# Estimates from a network trained on simulations for known or invented materials (not first-principles results)

Th5Ti (P-62m), (11-21) slab
functional: ML-r²SCAN
surface formation energy: 1.2 J/m2

Lu4As2O (I4/mmm), (001) slab
functional: ML-r2SCAN+rVV10
surface formation energy: 1.0 J/m2

Be9Bi2Te6 (P2_1/c), (11-1) slab
functional: ML-r2SCAN+rVV10
surface formation energy: 0.5 J/m2

Hf2Ta2Rh3 (P6/mmm), (11-21) surface
functional: ML-r²SCAN
surface formation energy: 2.3 J/m2